Learned estimates of DFT results for possibly hypothetical materials.

| Compound | Method | Remark | Young's modulus [GPa] |
|---|---|---|---|
| glassy HfYLaOx (Hf:Y:La = 78:18:4) | ML-r²SCAN+rVV10 | a learned potential made the glass | 139 |